ML estimates for materials that may not exist (not first-principles results)

rhombohedral OsFeNi₂O₆ (R3, #146) was studied in ML-HSE06 hybrid DFT, where its estimated energy band gap equals 1.93 eV.

Within ML-HSE06 hybrid DFT, orthorhombic Bi₄Ni₄ZnSb₂O₂₁ (Cmmm, #65) is found to have an estimated energy band gap of 0.12 eV.

Within ML-HSE06 hybrid DFT, triclinic Fe₄MnCa₅Ge₂O₁₆ (P1̄, #2) is found to have an estimated energy band gap of 1.95 eV.

monoclinic Ni₃Li₈BaGe₄S₁₆ (Pm, #6) was studied in ML-HSE06 hybrid DFT, where its estimated energy band gap equals 2.60 eV.

K2ScAsSeS3 (P1) was studied in ML-HSE06 hybrid DFT, where its estimated energy band gap equals 2.25 eV.

rhombohedral Ti₃SnCu₂S₈ (R3̄m, #166) was studied in ML-HSE06 hybrid DFT, where its estimated energy band gap equals 0.00 eV.

MgAl2TeSe6 (C2/c) was studied in ML-HSE06 hybrid DFT, where its estimated energy band gap equals 1.81 eV.

Tl2SrAs4Ge4O20 (P-31m) was studied in ML-HSE06 hybrid DFT, where its estimated energy band gap equals 4.62 eV.

Within ML-HSE06 hybrid DFT, triclinic Ga₄Fe₅Hg₃S₁₆ (P1, #1) is found to have an estimated energy band gap of 1.94 eV.

Within ML-HSE06 hybrid DFT, trigonal Bi₃B₂SbS₈ (P3̄m1, #164) is found to have an estimated energy band gap of 1.24 eV.

Within ML-evGW0, monoclinic CoBaTe₃ (P2₁/m, #11) is found to have an estimated energy band gap of 0.18 eV.

Within ML-HSE06+D3, triclinic Bi₂O₈Nb₂ (P1̄, #2) is found to have an estimated energy band gap of 3.84 eV.

triclinic C₁₃H₆CrO₅ (P1̄, #2) was studied in ML-HSE06 hybrid DFT, where its estimated energy band gap equals 3.19 eV.

Within ML-HSE06 hybrid DFT, Zn8Si8SbAs3P12 (C2) is found to have an estimated energy band gap of 1.74 eV.

rhombohedral MgLiF₃ (R3̄c, #167) was studied in ML-HSE06 hybrid DFT, where its estimated energy band gap equals 10.08 eV.

orthorhombic UDy₃O₄I₄ (Pmm2, #25) was studied in ML-HSE06 hybrid DFT (remark: 4f levels left out), where its estimated energy band gap equals 2.04 eV.